According to ML-DFT-r2SCAN, a-Y₀.₄₇Si₀.₃₁Al₀.₂₂O₁.₁N₀.₃₇ (remark: a learned potential made the glass) has a formation energy per atom of -2.88 eV atom⁻¹.
At the ML-DFT-HSE06 level, ordered Mg₀.₇₅Hg₀.₂₅Te₂ [R3̄] shows an estimated band-gap energy of 1.14 eV.
According to ML-RPBE, Ag₂Cu₃ (0 0 1) [P4/nmm] has a RPBE-calculated adsorption energy E_ads for OH of 0.67 eV.
According to ML-DFT-r2SCAN, Ga₈Mn₄Ca (0 0 1) [I4/mmm] has a WF of 3.70 eV.
At the ML-DFT-r2SCAN level, Cu₃Ba [P3̄] shows a resistivity ρ at 300 K of 24.3 μΩ cm.
According to ML-DFT-r2SCAN, BaZrS3 [P-6c2] (remark: without LO-TO splitting) has a highest optical phonon frequency at Γ of 382 cm-1.
At the ML-DFT-r2SCAN level, a neutral oxygen vacancy defect in spinel nickel germanate (O-rich) shows a ΔEf of 4.18 eV.
According to ML-DFT-r2SCAN, Al₃Fe₁₃ (1 1 0) [P4/mmm] has an O adsorption energy (r2SCAN) of -1.29 eV.
According to ML-DFT-r2SCAN, Ti9Sn2Ga [P4/mmm] has a formation energy per atom of -0.33 eV atom⁻¹.
At the ML-DFT-r2SCAN level, YCoGaSi2 [Cmmm] shows a plasma energy of 4.02 eV.
According to ML-DFT-r2SCAN, Sn₂In₂CaBaO₉ [Aea2] has an electron band mass of 0.28 m_0.
At the ML-r2SCAN+rVV10 level, 2L-CuF(OH) (remark: this method failed a lab check) shows a work of adhesion (Wad) of 0.862 J/m2.